Pb₃Hf₂Sc₃ (space group No. 193) by ML-DFT-r2SCAN → imaginary part of the dielectric constant due to interband transitions at 0.5 eV 31.6
Ca2Cu5Ni5 (space group Pmmm) by ML-DFT-r2SCAN → imaginary part of the dielectric constant due to interband transitions at 0.5 eV 56
In₄CdSr (space group No. 63) by ML-DFT-r2SCAN → imaginary part of the dielectric constant due to interband transitions at 0.5 eV 121
InMgZr₆ (space group No. 139) by ML-DFT-r2SCAN → imaginary part of the dielectric constant due to interband transitions at 0.5 eV 77
Au₄Sn₂Zn₂Zr₁₄Mg (space group No. 44) by ML-DFT-r2SCAN → imaginary part of the dielectric constant due to interband transitions at 0.5 eV 72
Y3IrGa5 (space group P-62m) by ML-DFT-r2SCAN → imaginary part of the dielectric constant due to interband transitions at 0.5 eV 31.2
AgLuGe (space group No. 1) by ML-DFT-r2SCAN → imaginary part of the dielectric constant due to interband transitions at 0.5 eV 16.7
PtBi₂Ba₃O₉ (space group No. 164) by ML-DFT-r2SCAN → imaginary part of the dielectric constant due to interband transitions at 0.5 eV 9.8
Bi₄Ag₃Ba₃ (space group No. 220) by ML-r2SCAN+rVV10 → imaginary part of the dielectric constant due to interband transitions at 0.5 eV 32.2
Ag₆Mg₆La (space group No. 41) by ML-DFT-r2SCAN → imaginary part of the dielectric constant due to interband transitions at 0.5 eV 142
NbVSnAu (space group P4/nmm) by ML-DFT-r2SCAN → imaginary part of the dielectric constant due to interband transitions at 0.5 eV 47
GaAu₅Ca₆ (space group No. 71) by ML-DFT-r2SCAN → imaginary part of the dielectric constant due to interband transitions at 0.5 eV 82